# Output of a DFT surrogate for known or invented materials (not calculations)

formula & symmetry & method & elastic modulus c$_{33}$ [GPa] \\
\hline
LaPtGa$_{3}$ & No. 160 & ML-r2SCAN meta-GGA & 146 \\
Y$_{2}$ScIn$_{3}$Bi$_{2}$O$_{12}$ & No. 99 & ML-r²SCAN+U & 183 \\
RuInGa$_{2}$Sn & No. 123 & ML-r2SCAN meta-GGA & 195 \\
U2AlB6 & Pbam & ML-r2SCAN meta-GGA & 365 \\
SrMnAsF & P4/nmm & ML-r2SCAN meta-GGA & 86 \\
CuNi3As2Ir6 & P4/mmm & ML-r2SCAN meta-GGA & 349 \\
MgPdSi & No. 62 & ML-r2SCAN meta-GGA & 175 \\
Hf$_{5}$WMn$_{4}$ & No. 123 & ML-r2SCAN meta-GGA & 159 \\
(Li$_{3}$O)(LiF)F & No. 157 & ML-r²SCAN+rVV10 & 125 \\
RbFe$_{3}$(SO$_{4}$)$_{2}$(OH)$_{6}$ & No. 5 & ML-r²SCAN+U & 85 \\
Zr2In10Cu7Au7 & Imm2 & ML-r2SCAN meta-GGA & 149 \\
TaNb$_{2}$CrMo$_{2}$C$_{6}$ & No. 194 & ML-r2SCAN meta-GGA & 540 \\
GeFeAs & Pmn21 & ML-r2SCAN meta-GGA & 241 \\
Na$_{2}$Al$_{3}$Sb$_{4}$H$_{6}$O$_{18}$ & No. 12 & ML-r2SCAN meta-GGA & 159 \\
BiGaSb$_{2}$ & No. 160 & ML-r²SCAN+rVV10 & 63 \\
Cs$_{6}$Ga$_{4}$O$_{9}$ & No. 2 & ML-r2SCAN meta-GGA & 67 \\
GdCo2B2C & I4/mmm & ML-r2SCAN meta-GGA & 294 \\
Sn$_{2}$(YF$_{4}$)F$_{3}$ & No. 62 & ML-r²SCAN+rVV10 & 65 \\
YSc2Mg & I4/mmm & ML-r2SCAN meta-GGA & 65 \\
HfV$_{3}$Ni$_{2}$C$_{2}$ & No. 156 & ML-r2SCAN meta-GGA & 368 \\
CaZn$_{6}$Si$_{4}$ & No. 187 & ML-r2SCAN meta-GGA & 134 \\
Si$_{2}$ZnCo$_{2}$ & No. 71 & ML-r2SCAN meta-GGA & 323 \\
NbPdPb & I4mm & ML-r2SCAN meta-GGA & 136 \\
GeTeSe4 & C2/m & ML-r²SCAN+rVV10 & 84 \\